Surrogate-model predictions

## corundum (alumina), Al-site C adjacent to O-site Br (C<sub>Al</sub>–Br<sub>O</sub>)
surrogate HSE06 results
binding energy (positive if they attract) (Br_O(+1) + C_Al(+2) → Br_O–C_Al(+3)): 0.7 eV

## monoclinic gallium oxide, K in an interstitial position adjacent to O-site N (K<sub>i</sub>–N<sub>O</sub>)
ML-predicted HSE06 results
remark: shallow levels aren't counted
transition level above valence band (+1/0): 1.93 eV

## hexagonal lanthanum oxide, interstitial Sr (Sr<sub>i</sub>) diffusion, q=+2
ML-r²SCAN results
migration barrier: 1.42 eV

## LiTaO3 [R3c], In migration by the interstitial mechanism, rhombohedral, charge +1
ML-predicted r²SCAN results
migration barrier: 1.27 eV

## fluorite-type calcium fluoride, vacancy-assisted diffusion of substitutional Zr on Ca sites, q=-2
estimated r²SCAN results
migration barrier: 2.41 eV

## zinc selenide (ZnSe), Cr in an interstitial position adjacent to Se-site As (Cr<sub>i</sub>–As<sub>Se</sub>)
ML-HSE06 results
remark: shallow levels aren't counted
transition level above valence band (+1/0): 1.07 eV

## h-boron nitride [P6<sub>3</sub>/mmc], O in an interstitial position adjacent to B-site Ca (O<sub>i</sub>–Ca<sub>B</sub>)
estimated HSE06 results
binding energy (positive if they attract) (Ca_B(-1) + O_i(0) → Ca_B–O_i(-1)): 1.79 eV

## gallium arsenide (GaAs), F in an interstitial position adjacent to Ga-site Y (F<sub>i</sub>–Y<sub>Ga</sub>)
ML-estimated HSE06 results
binding energy (positive if they attract) (Fermi level at the valence band's top): 0.38 eV